Machine-learning estimates, not calculations

estimated r2SCAN+rVV10 run on SrH₂ (011) (Pnma)/FeSe₂ (010) (Pnnm) interface finished: work of separation = 0.91 J/m²